FeTiBr₆ in P-31c by ML-r2SCAN+rVV10 -> bulk modulus K 17.9 GPa